Ga4MnSc (Cmcm)
functional: ML-r²SCAN
G: 43.5 GPa

ZnCaBaTeO6 (P4_2/nnm)
functional: ML-r2SCAN+rVV10
G: 65 GPa